Surrogate-model predictions

{"formula": "WC(10-10) [P-6m2]/Ca2SiO4(100) [Pnma] junction", "xc": "ML-estimated r2SCAN+rVV10", "remark": "this method failed a lab check: work of separation", "interfacial work of separation [J/m2]": 0.65}
{"formula": "Zr(0001) on Al2O3(11−20) (corundum structure)", "xc": "ML-estimated r2SCAN+rVV10", "remark": "this method failed a lab check: a work of adhesion's change between two substrates", "interfacial work of separation [J/m2]": 2.28}